ML-r2SCAN+rVV10 with HSE06 band edges gives Mg on the S site (MgS) in wurtzite-stannite Cu₂MgSiS₄ (Δμ at the growth limit of lowest defect ΔH_f) (remark: further charges may be stable) a formation energy with the Fermi level at midgap of 4.24 eV.
ML-r2SCAN with HSE06 band edges predicts that a Hf interstitial (Hfᵢ) in Ge3 Hf1 O8 [Immm] (Δμ at the growth limit of lowest defect ΔH_f) (remark: further charges may be stable) has a formation energy with the Fermi level at midgap of 3.05 eV.
ML-r2SCAN with HSE06 band edges gives Cs on the Ba site (CsBa) in Ba1 Cs2 O7 Ta2 [I4/mmm] (Δμ at the growth limit of lowest defect ΔH_f) (remark: further charges may be stable) a formation energy with the Fermi level at midgap of 0.73 eV.
an ML model of the study of a defect (r2SCAN+rVV10, against HSE06's band edges) predicts that interstitial H in Mg3CdTe4 [P-43m] (remark: further charges may be stable) has an E_form (mid-gap Fermi level, growth conditions favoring the defect) of 2.01 eV.
ML-r2SCAN with HSE06 band edges gives Ca vacancy in Ca3Si2As4 [C2/c] (in the growth that favours it most) (remark: further charges may be stable) a formation energy with the Fermi level at midgap of 1.67 eV.
ML-r2SCAN with HSE06 band edges gives a Fe-on-Hf substitution (FeHf) in Hf3 O8 Zr1 [P1] (Δμ at the growth limit of lowest defect ΔH_f) (remark: further charges may be stable) a formation energy with the Fermi level at midgap of 0.52 eV.
ML-r2SCAN with HSE06 band edges gives a Na-on-Zn substitution (NaZn) in O4 Sb2 Zn1 [P4₂/mbc] (Δμ at the growth limit of lowest defect ΔH_f) (remark: further charges may be stable) a formation energy with the Fermi level at midgap of 0.85 eV.
ML-r2SCAN with HSE06 band edges gives an O interstitial (Oᵢ) in C2 Ca1 O6 Sr1 [P321] (Δμ at the growth limit of lowest defect ΔH_f) (remark: further charges may be stable) a formation energy with the Fermi level at midgap of 1.76 eV.
ML-r2SCAN with HSE06 band edges predicts that an Au-on-Hf substitution (AuHf) in Hf1 O2 [Pbca] (Δμ at the growth limit of lowest defect ΔH_f) (remark: further charges may be stable) has a formation energy with the Fermi level at midgap of 2.46 eV.
an ML model of the study of a defect (r2SCAN+rVV10, against HSE06's band edges) predicts that N on Te's site in TlIn3Te4 [I422] (remark: further charges may be stable) has an E_form (mid-gap Fermi level, growth conditions favoring the defect) of 2.83 eV.
ML-r2SCAN with HSE06 band edges predicts that a Cl-on-O substitution (ClO) in O8 Si1 Zr3 [I4̄2m] (Δμ at the growth limit of lowest defect ΔH_f) (remark: further charges may be stable) has a formation energy with the Fermi level at midgap of 0.89 eV.
an ML model of the study of a defect (r2SCAN, against HSE06's band edges, with one trapped carrier's self-interaction removed) predicts that a Sn-on-In substitution (SnIn) in Ga7 In1 O12 [P1̄] (remark: further charges may be stable) has an E_form (mid-gap Fermi level, growth conditions favoring the defect) of -1.23 eV.
ML-r2SCAN with HSE06 band edges gives a Ga-on-Ge substitution (GaGe) in Ge5 Si11 [Cm] (Δμ at the growth limit of lowest defect ΔH_f) (remark: further charges may be stable) a formation energy with the Fermi level at midgap of 0.20 eV.
ML-r2SCAN with HSE06 band edges gives a F-on-S substitution (FS) in S1 Zn1 [R3m] (Δμ at the growth limit of lowest defect ΔH_f) (remark: further charges may be stable) a formation energy with the Fermi level at midgap of 1.02 eV.
ML-r2SCAN+rVV10 with HSE06 band edges gives a Ga-on-Ge substitution (GaGe) in Ba1 Ge1 S4 Si1 [P2₁/m] (Δμ at the growth limit of lowest defect ΔH_f) (remark: further charges may be stable) a formation energy with the Fermi level at midgap of 1.08 eV.
ML-r2SCAN with HSE06 band edges gives a Re-on-vanadium substitution (Re_V) in m-LaVO₄ (Δμ at the growth limit of lowest defect ΔH_f) (remark: further charges may be stable) a formation energy with the Fermi level at midgap of -0.19 eV.
ML-r2SCAN with HSE06 band edges predicts that a Hf interstitial (Hfᵢ) in Ba1 Ge4 Rh2 S6 [Pbca] (Δμ at the growth limit of lowest defect ΔH_f) (remark: further charges may be stable) has a formation energy with the Fermi level at midgap of 3.86 eV.
ML-r2SCAN with HSE06 band edges predicts that a vacant Rb site (VRb) in Na2 O12 Rb6 Se3 Te1 [P1] (Δμ at the growth limit of lowest defect ΔH_f) (remark: further charges may be stable) has a formation energy with the Fermi level at midgap of 0.18 eV.
an ML model of the study of a defect (r2SCAN, against HSE06's band edges) predicts that an O interstitial (Oᵢ) in Al2 N2 O2 Si1 [P4₁22] (remark: further charges may be stable) has an E_form (mid-gap Fermi level, growth conditions favoring the defect) of 5.94 eV.
ML-r2SCAN+rVV10 with HSE06 band edges predicts that a Sn-on-S substitution (SnS) in Cu2 Hg1 S1 Si1 Te3 [Cm] (Δμ at the growth limit of lowest defect ΔH_f) (remark: further charges may be stable) has a formation energy with the Fermi level at midgap of 1.54 eV.
an ML model of the study of a defect (r2SCAN+rVV10, against HSE06's band edges) gives Se on Br's site in HgZnBr4 [I-4] (remark: further charges may be stable) an E_form (mid-gap Fermi level, growth conditions favoring the defect) of 1.29 eV.
an ML model of the study of a defect (r2SCAN+rVV10, against HSE06's band edges) gives a Ce-on-Mo substitution (CeMo) in Mo1 S1 Se1 [P3̄m1] (remark: further charges may be stable) an E_form (mid-gap Fermi level, growth conditions favoring the defect) of 3.72 eV.
ML-r2SCAN with HSE06 band edges gives a Li-on-Ca substitution (LiCa) in Ca3 Ga2 N4 [C2/c] (Δμ at the growth limit of lowest defect ΔH_f) (remark: further charges may be stable) a formation energy with the Fermi level at midgap of 0.47 eV.
ML-r2SCAN with HSE06 band edges gives Co on Mg's site in MgBa2O3 [Pnma] (in the growth that favours it most) (remark: further charges may be stable) a formation energy with the Fermi level at midgap of 0.06 eV.